Approximate values: calculated results with some random noise added.

Method: approximate r²SCAN; property: binding energy between a solute atom and a vacancy (positive if favourable); structure: V_{Cu}-mediated Nb_{Cu} diffusion in fcc Cu; value: 0.04 eV.
The approximate r²SCAN result for the binding energy between a solute atom and a vacancy (positive if favourable) of V_{Nb}-mediated Mo_{Nb} diffusion in bcc Nb is about 0.2 eV.
At the approximate r²SCAN level, the binding energy between a solute atom and a vacancy (positive if favourable) for V_{Cu}-mediated Nb_{Cu} diffusion in fcc Cu is about 0.1 eV.
The approximate r²SCAN result for the binding energy between a solute atom and a vacancy (positive if favourable) of Co migration by the vacancy mechanism in Ir (Fm-3m, fcc, on Ir's site, paired with a vacancy of Ir) is about -0.2 eV.
[approximate r²SCAN] The binding energy between a solute atom and a vacancy (positive if favourable) for V_{Nb}-mediated Ti_{Nb} diffusion in bcc Nb is about 0.14 eV.
Our approximate r²SCAN estimate of the binding energy between a solute atom and a vacancy (positive if favourable) for Si migration by the vacancy mechanism in Cu (Fm-3m, fcc, on Cu's site, paired with a vacancy of Cu) is 0.1 eV.
The short answer is that the approximate r²SCAN binding energy between a solute atom and a vacancy (positive if favourable) for V_{Ta}-mediated Pd_{Ta} diffusion in bcc Ta is 0.24 eV.
For the binding energy between a solute atom and a vacancy (positive if favourable) for V_{Mo}-mediated Ta_{Mo} diffusion in bcc Mo, the approximate r²SCAN value is about 0.00 eV.
As for V_{Nb}-mediated Ag_{Nb} diffusion in bcc Nb, the binding energy between a solute atom and a vacancy (positive if favourable) with approximate r²SCAN comes out at about 0.18 eV.
The short answer is that the approximate r²SCAN binding energy between a solute atom and a vacancy (positive if favourable) for V_{Ta}-mediated Co_{Ta} diffusion in bcc Ta is about 0.4 eV.
For the binding energy between a solute atom and a vacancy (positive if favourable) of V_{Al}-mediated W_{Al} diffusion in fcc Al, approximate r²SCAN yields about 0.13 eV.
